Estimates for ideal, clean interfaces

We ran ML-predicted r2SCAN+rVV10 on Cu$_3$Au (111) on LaGaO$_3$ (100) (orthorhombic perovskite type) (remark: this method failed a lab check: a work of adhesion's change between two substrates) and found that its interfacial work of separation is 1.1 J/m^2.
We ran ML-predicted r2SCAN+rVV10 on La (100) [Fm-3m]/Pd$_2$Si (11-21) [P-62m] and found that its interfacial work of separation is 2.8 J/m^2.
We ran ML-predicted r2SCAN+rVV10 on Au (110) [Fm-3m]/CaCd$_2$Sb$_2$ (10-11) [P-3m1] (remark: this method failed a lab check: work of separation) and found that its interfacial work of separation is 1.4 J/m^2.
When SrSnO$_3$ (001) [Pnma]/Bi$_2$Al$_4$O$_9$ (010) [Pbam] is calculated with ML-predicted r2SCAN+rVV10, the interfacial work of separation is 0.6 J/m^2.
When AlNbO$_4$ (110) [C2/m]/ZrS$_3$ (001) [P2$_1$/m] is calculated with ML-predicted r2SCAN+rVV10, the interfacial work of separation is 0.4 J/m^2.
When Pt (111) on OsO$_2$ (110) (rutile type) is calculated with ML-predicted r2SCAN+rVV10 (remark: this method has passed no lab check, and failed one on pairs that react), the interfacial work of separation is 2 J/m^2.
When ZnS (110) [F-43m]/Ba$_2$ZrS$_4$ (001) [I4/mmm] is calculated with ML-predicted r2SCAN+rVV10, the interfacial work of separation is 0.4 J/m^2.
When CoAsS (100) [Pca2$_1$]/TiO$_2$ (112) [I4$_1$/amd] is calculated with ML-predicted r2SCAN+rVV10, the interfacial work of separation is 1.5 J/m^2.
We ran ML-predicted r2SCAN+rVV10 on TaTe$_4$ (100) [P4/mcc]/NbAs$_2$ (001) [C2/m] and found that its interfacial work of separation is 1.2 J/m^2.
When NbC (100) [Fm-3m]/Mo$_2$C (111) [Pbcn] is calculated with ML-predicted r2SCAN+rVV10, the interfacial work of separation is 3 J/m^2.
When TiGe$_2$ (010) [Fddd]/Cs$_2$TeBr$_6$ (111) [Fm-3m] is calculated with ML-predicted r2SCAN+rVV10 (remark: this method failed a lab check: work of separation), the interfacial work of separation is 0.5 J/m^2.
We ran ML-predicted r2SCAN+rVV10 on LaNi$_2$ (100) [Fd-3m]/WTe$_2$ (001) [Pmn2$_1$] and found that its interfacial work of separation is 1.2 J/m^2.
When P21/m TaSe3(10-1) on Fd-3m Bi2Ru2O7(111) is calculated with ML-predicted r2SCAN+rVV10, the interfacial work of separation is 0.6 J/m^2.
When P63/mmc NbSe2(0001) on Fm-3m Na2Te(111) is calculated with ML-predicted r2SCAN+rVV10 (remark: this method failed a lab check: work of separation), the interfacial work of separation is 0.4 J/m^2.
We ran ML-predicted r2SCAN+rVV10 on Fm-3m LaMg3(111) on Pnnm CaCl2(110) (remark: this method failed a lab check: work of separation) and found that its interfacial work of separation is 0.6 J/m^2.
When Ta$_5$B$_6$ (010) [Cmmm]/AlP (110) [F-43m] is calculated with ML-predicted r2SCAN+rVV10 (remark: this method failed a lab check: work of separation), the interfacial work of separation is 2.6 J/m^2.